Estimates, from a fitted model

For each compound: ML-estimated refractive index; ML-estimated characteristic Debye temperature [K]
K3Mn2SbO6 = 1.84 410
Li6MgHg2I2Br8 = 1.86 150
Rb0.9Cs0.1F = 1.41 220
K6S2ClO8F = 1.47 290
Cs4In2Se5 = 2.08 130
Mg0.98Mn0.02Nb2O6 = 2.19 540
C2/m ZnH4O2F2 = 1.47 370
Ba3Ni2Nb4O15 = 2.15 400
Sr2Si0.4Ge0.6O4 = 1.77 430
(ClH4)2Zn2(SO4)3 = 1.59 350
K0.8Na0.2FeS2O8 = 1.69 400
SrHgH16Br4O8 = 1.65 220
Li2Cu3(PO4)2(OH)2 = 1.71 450
B0.8Ga0.2P = 3.03 780
MgSO3 (magnesium sulfite) = 1.63 520
NH4NbO3 = 1.88 400
Cu3Si5O13 = 1.69 510
TiAs2H6O10 = 1.72 400
BaGaSiO4(OH) = 1.75 430
AgSrN = 2.79 270
BHBr2 = 1.77 150
Cu2HgF4 = 1.89 180
Rb2Mg2(SeO4)3 = 1.60 330
BaCuNiF6 = 1.54 310